| compound | symmetry | case | method | remark | result |
|---|---|---|---|---|---|
| trigonal C6H18Cl2TiN18O4 | P3 | - | ML-r2SCAN+rVV10 | - | estimated E_g 2.32 eV |
| orthorhombic Mg6ZnCdSe8 | Pmn21 | (010) facet | ML-r2SCAN+rVV10 | - | valence band maximum below the vacuum level 6.48 eV |
| monoclinic Sc4LaCl5 | C2/m | (001) facet | ML-PBEsol | - | vacuum work function 3.37 eV |
| a-B0.6Ta0.4O1.9/Ge | - | - | ML-r2SCAN with hybrid band edges | a learned potential made the glass; this method failed a lab check | electron barrier height 2.13 eV |
| triclinic CsSc2TeAs3Se7 | P-1 | - | ML-r2SCAN | - | estimated E_g 1.28 eV |
| tetragonal ordered MgTe0.75S0.25 | P-4m2 | vacancy-mediated S self-diffusion, ion charge: -2, path: the easiest | ML-r2SCAN+rVV10 on a learned potential's paths | - | migration barrier 1.39 eV |
| ReZr/a-HfO2, with 2 interfacial O atoms per nm² | - | - | ML-r2SCAN | a learned potential made the glass | unrelaxed interfacial separation energy per unit area 3.74 J m⁻² |
| stack with a mixed oxide of germanium (75%) and gallium (25%) between amorphous SiO2 and amorphous HfO2 | - | - | ML-r2SCAN | a learned potential made the glass; this method failed a lab check; the HfO2 is largely crystalline | shift in threshold voltage -0.006 V |
| CdSe | F-43m | - | ML-r2SCAN and r2SCAN+rVV10 | - | static k value 9.9 |
| monoclinic Pt2GaS5F | P21/c | - | ML-r2SCAN+rVV10 | - | estimated E_g 1.04 eV |
| hexagonal CaSi4O9 | P-6c2 | - | ML-r2SCAN | - | static k value 7.4 |
| SrHg (110) on top of CaZn2As2 (10-11), coincidence cell 3 | - | - | ML-r2SCAN+rVV10 | this method failed a lab check | interface separation energy 0.92 J m⁻² |
| Mo2N (001)/Na (110) interface | - | - | ML-r2SCAN+rVV10 | this method failed a lab check | work of interfacial separation per unit area 1.20 J m⁻² |
| cubic AgPd2Se4 | Fd-3m | - | ML-r2SCAN | - | formation energy per atom -0.27 eV/atom |
| rhombohedral RbNa2Ag3P2 | R-3m | (01-18) facet | ML-r2SCAN+rVV10 | - | γ_surf 0.63 J m⁻² |
| amorphous Ca63Si37 oxynitride with 36% N | - | - | ML-r2SCAN with HSE06's shift | a learned potential made the glass; this method failed a lab check | estimated Tauc optical gap 4.14 eV |